Estimates, from a fitted model

# ML-estimated band gap energy [eV]; ML-estimated volume per atom [Å³/atom]
Ba0.4La1.6NiO4.08: 2.88 13.44
Cd1 O4 Se1 (C2/m): 4.16 13.52
Dy2 Ir1 Se5: 0.76 22.0
As2 Br6 Mg1: 2.81 29.9
Ir1 Sn1 V1: 0.85 18.33
Pb1 S4 Zn3: 2.24 21.5
Eu1 Ge1 K2 Te4: 1.48 35.3
Cs4Te0.04Sn0.96Pb3I12: 1.44 46.4
CuIn0.8Al0.2S2: 1.70 20.6
As2 Ca2 Zn1: 1.49 23.9
Ba1 Pr2 Se4: 2.13 28.6
BaCeCuO3: 2.45 17.69
Te0.1Fe0.9Se2: 0.81 18.18
Hf0.99Cu0.01S2: 2.00 22.3
Hg1 O7 P2 Sr1 (P-1): 4.31 13.28
Gd3ONS0.7Se1.3: 2.54 20.6
Pd3As1.6P0.4S8: 1.84 22.5
Ba1 F1 Na1 Te1: 3.37 27.2
CaTa2V2O11: 2.61 14.24
Ag2 Eu1 Ge1 O4: 2.15 14.77
Ca1.4Sr0.6SnS4: 2.41 25.9
Mg0.9Zn0.1Te0.96Se0.04: 3.15 32.0
Pn-3m Cu1.8Bi0.2O: 2.17 13.76
Br1.6I0.4: 1.90 35.3